Machine-learning estimates, not calculations

ZrRu(110) on top of TiO₂(110) [P4₂/mnm]
functional: ML-estimated r2SCAN+rVV10
remark: this method failed a lab check: work of separation
work of separation: 2.72 J/m²

AlInP₂(100) [zincblende (110)] on top of Rb₂TeCl₆(110)
functional: ML-estimated r2SCAN+rVV10
work of separation: 0.82 J/m²

Au(110) on top of Ni₃S₂(21-31)
functional: ML-estimated r2SCAN+rVV10
work of separation: 1.34 J/m²

Im-3m Cr(100) on R-3m Bi4Te3(10-11)
functional: ML-estimated r2SCAN+rVV10
remark: this method failed a lab check: work of separation
work of separation: 1.64 J/m²

Pd₂B(010) on top of TeO₃(10-11)
functional: ML-estimated r2SCAN+rVV10
remark: this method failed a lab check: work of separation
work of separation: 3.78 J/m²

VB(010) on top of NdSe(100)
functional: ML-estimated r2SCAN+rVV10
work of separation: 2.76 J/m²

P42/mnm RuO2(110) on Fd-3m Ag2MoO4(110)
functional: ML-estimated r2SCAN+rVV10
remark: this method failed a lab check: work of separation
work of separation: 0.96 J/m²

Pnma Nb2C(201) on Fm-3m Pb(111)
functional: ML-estimated r2SCAN+rVV10
work of separation: 2.37 J/m²